Lu-In-B-O glass (cation ratio Lu:In:B = 41:37:22); ML-DFT (r2SCAN) (remark: a learned potential made the glass); static dielectric constant: 14
β-Ga2O3/β-Al1.25In0.5Ga0.25O3 on β-Al1.5Ga0.5O3(−201); an ML model of a dielectric-dependent hybrid + spin-orbit coupling (remark: this method failed a lab check); electron barrier from the first layer into the second: 0.5 eV
CdTa on amorphous Al2O3; ML-DFT (r2SCAN) (remark: a learned potential made the glass; this method failed a lab check); effective work function: 3.8 eV
cubic Al1 Re2 Ta1(331) surface (space group Fm-3m, no. 225); ML-DFT (r2SCAN); work function: 4.6 eV
InP/Hg<sub>0.0625</sub>Cd<sub>0.8125</sub>Mg<sub>0.125</sub>S<sub>0.8125</sub>Se<sub>0.1875</sub> heterostructure, coherently strained to (110)-oriented GaSb; ML-HSE06 + spin-orbit coupling (remark: this method failed a lab check); electron barrier from the first layer into the second: 0.0 eV
triclinic B2 Fe1 O6 Sn1 (space group P-1, no. 2); ML-r²SCAN+U (remark: without LO-TO splitting); highest zone-center phonon frequency: 1265 cm-1
monoclinic As1 Ge3 Se6 (space group P2<sub>1</sub>/m, no. 11); ML-hybrid DFT (HSE06); predicted band gap: 0.0 eV
tetragonal Ag2 Au6 Zn19 (space group P-4m2, no. 115); ML-DFT (r2SCAN); plasma frequency: 6.5 eV
tetragonal Fe4 Ti3 V1 (space group P4/mmm, no. 123); ML-DFT (r2SCAN); shear modulus: 81 GPa
GeS(001)/Ca<sub>2</sub>AsI(0001) heterojunction; ML-r²SCAN+rVV10 with HSE06 band edges; valence offset (film less substrate): 0.0 eV
triclinic Bi2 Cs4 O5 (space group P1, no. 1); ML-r²SCAN+rVV10; shear modulus: 9 GPa
SrSnO<sub>3</sub>/CaZrO<sub>3</sub> heterostructure, coherently strained to (001)-oriented NdScO<sub>3</sub>; an ML model of a dielectric-dependent hybrid + spin-orbit coupling (remark: this method failed a lab check); electron barrier from the first layer into the second: 2.0 eV
CaAu4Sn2 (space group P42/mnm), (101) surface; ML-DFT (r2SCAN); surface energy: 0.7 J/m2
monoclinic Au1 Mo7 Se16 (space group Cm, no. 8); ML-r²SCAN+rVV10; predicted band gap: 0.0 eV
rhombohedral Ni1 O6 Os2(2-1-13) surface (space group R3, no. 146), from the bulk band edges; ML-r²SCAN+U; ionization energy: 6.4 eV
aluminum magnesium oxide glass (Al<sub>0.67</sub>Mg<sub>0.33</sub>O<sub>1.335</sub>); ML-hybrid DFT (HSE06) (remark: a learned potential made the glass); predicted gap with tail states: 4.9 eV